Approximate values from a learned model for materials that may not exist (not simulated directly)

[ML-r2SCAN] CoScZr amorphous alloy (atomic ratio Co:Sc:Zr = 78:13:9) (remark: a learned potential made the glass): formation energy = -0.04 eV/atom
[ML-r2SCAN, quasi-harmonic to first order] Ti4Si2N7 (P-3m1): mean linear thermal expansion at 300 K by r2SCAN = 7.5 10⁻⁶/K
[an ML model of a dielectric-dependent hybrid+SOC] β-Al0.5In0.25Ga1.25O3/β-Al1.5In0.25Ga0.25O3 heterojunction, coherently strained to (−201)-oriented β-AlGaO3 (remark: this method failed a lab check): hole barrier from the first layer into the second = 0.35 eV
[ML-r2SCAN and r2SCAN+rVV10] Ca4Sb2Te (I-42d): electronic permittivity = 8.7